Surrogate-model predictions

| Crystal | Symmetry | Case | Functional | Remark | Result |
|---|---|---|---|---|---|
| diamond-cubic Ge | Fd-3m | complex of a Ni atom at an interstitial site and an extra, interstitial O atom | ML-predicted HSE06 | - | binding energy in the neutral charge state 0.37 eV |
| zinc-blende InP | - | 1NN complex of Nb on the In sublattice with the S-on-P substitution | surrogate HSE06 | shallow levels aren't counted | position of the +3/+2 level above the VBM 0.13 eV |
| beta-Si3N4 | P63/m | vacancy of N next to interstitial O | surrogate HSE06 | - | association energy for v_N(-1) + O_i(-2) → v_N–O_i(-3) 0.35 eV |
| rock-salt MgO | - | nearest-neighbor pair of a vacancy on the O site and substitutional Te on the O sublattice | ML-predicted HSE06 | - | binding energy at E_F = mid-gap 0.94 eV |
| ZrO2 | - | interstitial Co [0], tetragonal | surrogate r2SCAN | - | migration energy 1.58 eV |
| wurtzite GaN | - | first-neighbour pair formed by one Te atom in place of a host N atom and Be at a site normally held by Ga | ML-estimated HSE06 | - | binding energy of the pair in charge state +2 2.18 eV |
| diamond cubic Si | - | one F atom in an interstitial position directly beside Cl at a site normally held by Si | ML-HSE06 | - | binding energy (positive if they attract) (Fermi level at mid-gap) 2.04 eV |
| zinc-blende CdTe | - | complex of Ag on the Cd site and As substituting for Te | ML-predicted HSE06 | - | binding energy of the neutral pair 0.64 eV |
| GeO2 | - | Fe(i)(+2), rutile | estimated r2SCAN | - | migration enthalpy 0.78 eV |
| GaP | - | mobile interstitial Ca carrying total charge +2, zinc-blende | ML-r2SCAN | - | migration barrier 1.47 eV |
| SiGe, ordered as zinc blende (the real alloy is random) | - | Y interstitial, q = +3 | estimated r2SCAN | - | rate-limiting migration barrier 1.57 eV |
| 2H-MoS2 | - | Be on Mo's site next to F on S's site | estimated HSE06 | - | binding energy (positive if they attract) (Be_Mo(-1) + F_S(+1) → Be_Mo–F_S(0)) 1.58 eV |
| wurtzite AlN | - | first-neighbour pair formed by Ni at an interstitial site and one H atom in an interstitial position | ML-HSE06 | - | binding energy (positive if they attract) (H_i(+1) + Ni_i(+1) → H_i–Ni_i(+2)) -0.48 eV |
| bromellite (BeO) | - | substitutional C on the O sublattice paired with a F atom occupying an O site | surrogate HSE06 | - | stabilization energy of the pair in C_O(+1) + F_O(+1) → C_O–F_O(+2) -0.29 eV |
| HfZrO4 | Pc | complex of substitutional fluorine on the oxygen sublattice and a zinc atom occupying a zirconium site, an ordered alloy | surrogate HSE06 | - | binding energy for F_O(+1) + Zn_Zr(-1) → F_O–Zn_Zr(0) 0.59 eV |
| In0.5Ga0.5As, with In and Ga in alternate (001) planes (the real alloy is mostly random) | - | substitutional Te on the As site with the Ge_Ga substitutional defect as its nearest neighbour | ML-predicted HSE06 | - | binding energy (positive if they attract) (Ge_Ga(+1) + Te_As(+1) → Ge_Ga–Te_As(+2)) -0.47 eV |
| wurtzite ZnO | P63mc | Cd_Zn-Te_O pair | estimated HSE06 | shallow levels aren't counted | E(+3/+2) − E_VBM 0.09 eV |
| LiTaO3 | R3c | Sn migration by the interstitial mechanism, rhombohedral, charge +2 | ML-estimated HSE06 | - | hopping barrier for long-range diffusion 1.75 eV |
| hafnon, HfSiO4 | - | Al on Hf's site next to Sn on Hf's site | ML-predicted HSE06 | - | binding energy (attraction positive) for Al_Hf(-1) + Sn_Hf(-2) → Al_Hf–Sn_Hf(-3) -0.28 eV |
| BN | F-43m | Ca_B with a neighbouring V_B in charge state -4, zinc-blende | ML-estimated r2SCAN | - | migration energy 3.44 eV |
| baddeleyite-type HfO2 | - | W_Hf substitutional defect with one Na atom in place of a host Hf atom as its nearest neighbour | ML-estimated HSE06 | shallow levels aren't counted | energy of the +1/-1 transition above the valence band top 1.13 eV |
| zinc-blende GaAs | - | nearest-neighbor pair of a Cl_i interstitial and a Ga vacancy | ML-estimated HSE06 | - | binding energy (attraction positive) for v_Ga(-2) + Cl_i(+1) → v_Ga–Cl_i(-1) 1.93 eV |
| anatase TiO2 | - | complex of chlorine at an oxygen site and a Ta_Ti substitution | ML-predicted HSE06 | - | binding energy of the complex formed via Cl_O(+3) + Ta_Ti(+1) → Cl_O–Ta_Ti(+4) -0.47 eV |
| Ag | Fm-3m | vacancy-mediated Mo diffusion, fcc, on Ag's site, paired with a vacancy of Ag | ML-r2SCAN | - | migration barrier 0.83 eV |
| fluorite CaF2 | - | Be on Ca's site next to Be on Ca's site | ML-predicted HSE06 | shallow levels aren't counted | transition level for 0/-2 relative to the VBM 8.09 eV |
| 4H-SiC | P63mc | P_C-Se_Si complex | ML-estimated HSE06 | shallow levels aren't counted | depth of the +1/0 level below the CBM 0.15 eV |
| θ-Al2O3 | - | nearest-neighbour configuration of one C atom in place of a host O atom and the Si_Al substitutional defect | surrogate HSE06 | - | binding energy for all-neutral constituents 3.98 eV |
| 2H-WS2 | P63/mmc | Si on W's site next to interstitial N | surrogate HSE06 | - | association energy for Si_W(-1) + N_i(+1) → Si_W–N_i(0) 1.55 eV |
| crystalline InGaZnO4, with Ga and Zn ordered in rows | - | nearest-neighbor pair of Fe on the In site and an Al_Ga substitution | ML-predicted HSE06 | shallow levels aren't counted | +2/+1 level, VBM-referenced 0 eV |
| diamond (C) | - | extra Co atom between lattice sites adjacent to O occupying one C site | ML-estimated HSE06 | shallow levels aren't counted | distance of the 0/-1 level below the conduction band 2.14 eV |
| beta-Ga2O3 | C2/m | nearest-neighbor pair of an O interstitial and substitutional N on the O sublattice | ML-estimated HSE06 | - | energy lowering upon pairing, N_O(+3) + O_i(+1) → N_O–O_i(+4) 1.32 eV |
| bixbyite In2O3 | - | complex of Zn occupying one In site and an extra N atom between lattice sites at nearest-neighbour separation | ML-HSE06 | shallow levels aren't counted | ε(+1/0) − E_V 1.97 eV |